The following values are all machine-learning estimates of the named functional's results, rather than calculations or measurements. Some random noise has been added.

For reference, the surrogate r2SCAN impurity-modified work of separation for the Tl(0001)/ζ-Fe2N-type Mo2C(110) junction incorporating 0.91 ML of Ti (remark: not checked against measurements) is 1.8 J/m².
Estimated interfacial segregation energy (energy at the preferred interface site, taking the semiconductor interior as zero) for Se at a site normally held by Si at the plane of contact between Au3Zn and Si(111) (remark: an idealized interface) (surrogate r2SCAN): about -1.59 eV.
Within the surrogate HSE06 approximation, the neutral-pair binding energy (positive when the pair is more stable than its separate neutral parts) for the Si_S substitutional defect with the H_S substitutional defect as its nearest neighbour in monolayer MoS2 takes the value 0.9 eV.
If surrogate r2SCAN is used for the PtGe2/Ge(001) heterointerface hosting W at an interstitial site (remark: an idealized interface), the resulting bulk-to-interface segregation energy is -2.95 eV.
The entry for C at a site normally held by Si and an extra vanadium atom between lattice sites side by side in Si records the surrogate HSE06 binding energy (energy released when two neutral defects form a neutral pair) as -0.1 eV.
What does surrogate HSE06 give for the neutral binding energy (referenced to the two isolated neutral defects, positive if pairing is favoured) of Pd substituting for Ge and F substituting for Ge in adjacent positions in the SiGe, ordered as zinc blende (the real alloy is random) lattice? 1.18 eV.
Note on the F_i defect at the interface between amorphous Dy0.9Si0.1O1.55 and SiGe(001) (remark: an idealized interface; a learned potential made the glass): solute segregation energy (energy with the dopant at its preferred interface site less that with it in the semiconductor) with surrogate r2SCAN is about -3.4 eV.
For an extra Zn atom between lattice sites next to B at an interstitial site in Y2O3, we find the surrogate HSE06 pairing energy (isolated neutral defects minus neutral pair, positive if bound) to be about 1.37 eV.
Surrogate r2SCAN puts the dopant segregation energy for substitutional Sn on the Si site at the interface of SiGe(001) with an overlayer of ScGe (remark: an idealized interface) at -0.14 eV.
We report the surrogate r2SCAN+rVV10 work of adhesion (energy per area to part the interface into relaxed surfaces, leaving the impurity where the energy is lower) for the Ca(111)/TiN(110) (rock salt structure) boundary decorated with C at a coverage of 1.62 ML (remark: this method has passed no lab check, and failed one on pairs that react) as about 1.7 J/m².
At the surrogate r2SCAN level, the segregation energy (energy change on moving the dopant from inside the semiconductor to its most stable interface site) for the Mg_Si substitutional defect at the junction of VN and Si(110) (remark: an idealized interface) is -3.36 eV.
